Machine-learning estimates, not calculations

LiGa(111) (Fd-3m)/KCl(100) (Fm-3m) interface
functional: ML-estimated r2SCAN+rVV10
remark: this method failed a lab check: work of separation
work of separation W_sep: 0.3 J/m^2

I4/mmm La2O2Te(103) on Fm-3m NaI(110)
functional: ML-estimated r2SCAN+rVV10
work of separation W_sep: 0.4 J/m^2

Cmcm BaZnOS(001) on P4/nmm PbClF(001)
functional: ML-estimated r2SCAN+rVV10
work of separation W_sep: 0.5 J/m^2

Zr3Te(100) (I-4)/BaNbO3(100) (Pm-3m) interface
functional: ML-estimated r2SCAN+rVV10
work of separation W_sep: 2.5 J/m^2

CoSi2(111) (Fm-3m)/PtCoO2(0001) (R-3m) interface
functional: ML-estimated r2SCAN+rVV10
work of separation W_sep: 5.6 J/m^2

Nb3Al2C(100) (P4132)/TiB2(10-12) (P6/mmm) interface
functional: ML-estimated r2SCAN+rVV10
work of separation W_sep: 4 J/m^2

Nb2AlC(0001) (P63/mmc)/Cu2HgGeS4(001) (I-42m) interface
functional: ML-estimated r2SCAN+rVV10
remark: this method failed a lab check: work of separation
work of separation W_sep: 3.6 J/m^2

Mg(10-11) (P63/mmc)/TiTc(100) (Pm-3m) interface
functional: ML-estimated r2SCAN+rVV10
work of separation W_sep: 3.1 J/m^2

TiO2(001) (anatase structure)–Zn(0001) interface
functional: ML-estimated r2SCAN+rVV10
remark: this method failed a lab check: a work of adhesion's change between two substrates
work of separation W_sep: 0.6 J/m^2

Ru2Si(010) (Pnma)/PbSe(100) (Fm-3m) interface
functional: ML-estimated r2SCAN+rVV10
remark: this method failed a lab check: work of separation
work of separation W_sep: 1.6 J/m^2

YbIn(100) (Pm-3m)/HoRh(110) (Pm-3m) interface
functional: ML-estimated r2SCAN+rVV10
work of separation W_sep: 2.4 J/m^2

R-3m Ti8C5(01-12) on Im-3m V(110)
functional: ML-estimated r2SCAN+rVV10
work of separation W_sep: 4.2 J/m^2